formula & symmetry & system & theory & result \\
\hline
SnSb2O4 & P42/mbc & at 300 K & ML-DFT-r2SCAN & lattice thermal diffusivity 1.09 mm²/s \\
Pd$_{6}$Al$_{15}$Sc$_{10}$Zr$_{3}$ & Imm2 & - & ML-DFT-r2SCAN & K/G 1.68 \\
Au$_{3}$Pd$_{2}$H$_{2}$ & C2/m & - & ML-DFT-r2SCAN & −Re(ε)/Im(ε) at a wavelength of 633 nm 0.38 \\
K2MoO3 & Immm & - & ML-DFT-r2SCAN & absolute spin polarisation at the Fermi level 0.8 % \\